Estimated by a model fitted to DFT

[estimated r2SCAN+rVV10] Cmcm LaRh(010) on top of P42/mnm V8N(110): ideal work of separation = 2.69 J m-2
[estimated r2SCAN+rVV10] R-3m YOF(0001) on top of P-3m1 AgScSe2(0001): ideal work of separation = 0.52 J m-2
[estimated r2SCAN+rVV10] Fm-3m Yb(100) on top of Fm-3m LaSb(100): ideal work of separation = 1.37 J m-2
[estimated r2SCAN+rVV10] F-43m GaP(110) on top of R-3m KErS2(0001): ideal work of separation = 0.27 J m-2
[estimated r2SCAN+rVV10] Pm-3n Nb3Te(111) on top of Pm-3m RuAl(111): ideal work of separation = 6.07 J m-2
[estimated r2SCAN+rVV10] P63/mmc PdTe(10-10) on Cmcm Zr3AlN(001): ideal work of separation = 2.49 J m-2
[estimated r2SCAN+rVV10] Pm-3m MgAu(111) on P63/mmc Re(0001): ideal work of separation = 2.76 J m-2
[estimated r2SCAN+rVV10] TiO2-terminated SrTiO3(001)/Ti(0001) interface (remark: this method failed a lab check: a work of adhesion's change between two substrates): ideal work of separation = 3.26 J m-2
[estimated r2SCAN+rVV10] Fm-3m Al(111) on P-1 Ca2V2O7(101) (remark: this method failed a lab check: work of separation): ideal work of separation = 0.64 J m-2
[estimated r2SCAN+rVV10] Ce(001) on CaSnO3(001) (orthorhombic perovskite structure) (remark: this method failed a lab check: a work of adhesion's change between two substrates): ideal work of separation = 3.62 J m-2
[estimated r2SCAN+rVV10] P-31c Ti6O(0001) on top of Pmmn Cu3Al(100): ideal work of separation = 3.98 J m-2
[estimated r2SCAN+rVV10] P-3m1 La2O2Se(01-11) on top of Pm-3m SrZrO3(100): ideal work of separation = 1.49 J m-2